All results below come from a machine-learned surrogate that estimates what the named method would give; none is a calculation or measurement. Some random noise has been added.

The value we adopt for the estimated r2SCAN segregation energy (dopant energy at the best interface site minus that inside the semiconductor) of one vanadium atom in an interstitial position where Zr2Cu meets Si(001) (remark: an idealized interface) is -1.91 eV.
The complex binding energy (sum of the two neutral formation energies minus that of the neutral pair) for the first-neighbour pair formed by substitutional Al on the Mo site and Bi on the Se sublattice in monolayer MoSe2, according to estimated HSE06, is about 0.9 eV.
The estimated HSE06 attachment energy (one extra neutral interstitial joining a neutral cluster, positive if bound) for the W_i defect bound to the vacancy-centred Se4V cluster in Si is 0.7 eV.
The relaxed separation work (lower of the values for leaving the impurity on the film or on the substrate) for a film of Au(111) on rhombohedral oxyfluoride-type YOF(0001) with 4.0e14 atoms/cm² of F at the interface (remark: not checked against measurements), according to estimated r2SCAN, is 0.7 J/m2.
The pair stabilization energy (energy saved by combining two neutral defects into a neutral complex) obtained with estimated HSE06 for the first-neighbour pair formed by one Cl atom in place of a host As atom and an interstitial Mn atom in BAs is about 1.75 eV.
Here the neutral binding energy (referenced to the two isolated neutral defects, positive if pairing is favoured) for a single La atom replacing Si with Y substituting for Ge as its nearest neighbour in SiGe, ordered as zinc blende (the real alloy is random) is given by estimated HSE06 as about 2.46 eV.
System: substitutional Be at the plane of contact between Li (bcc) and Si(001) (remark: an idealized interface); functional: estimated r2SCAN; dopant segregation energy (positive if the dopant prefers the semiconductor interior to every interface site): -2.2 eV.
Within the estimated r2SCAN+rVV10 approximation, the work of separation (relaxed separated slabs minus the joined interface, per unit area, with the impurity on its preferred side) for In(101) deposited over 8.8 B atoms per square nanometre on zircon-type ScPO4(100) (remark: this method failed a lab check: a work of adhesion's change between two substrates) takes the value 0.4 J/m².
When substitutional Mg on the Ge site at the plane of contact between TiSi and Ge(110) (remark: an idealized interface) is treated with estimated r2SCAN, the interfacial segregation energy is about -1.0 eV.
Method: estimated r2SCAN; property: interface segregation energy (referenced to the dopant inside the semiconductor, negative if the best interface site attracts it); structure: Zn substituting for Si where TaPt2 (relaxed from COD 1523693) meets Si(001) (remark: an idealized interface); value: -2.0 eV.
Result for one Ru atom in an interstitial position as a nearest neighbour of an extra Hf atom between lattice sites in germanium, estimated HSE06 level, binding energy (energy released when two neutral defects form a neutral pair): 1.89 eV.
Note on an interstitial Ti atom at the boundary between Si(001) and a film of ScZn (remark: an idealized interface): interfacial dopant segregation energy with estimated r2SCAN is -2.49 eV.
The estimated r2SCAN result for the interfacial dopant segregation energy of the Fe interstitial sitting between the Nb3Au2 film and the SiGe(110) surface (remark: an idealized interface) is -2.73 eV.
What does estimated r2SCAN give for the interfacial work of separation of V(110) on rutile-type TiO2(100) with an amount of Si equivalent to 2/3 ML trapped beneath the film (remark: not checked against measurements)? about 1.1 J/m².
The entry for SiGe, ordered as zinc blende (the real alloy is random) containing an interstitial Fe atom and Sb substituting for Ge as nearest neighbours (remark: all defects neutral) records the estimated HSE06 pairwise binding energy as 0.3 eV.
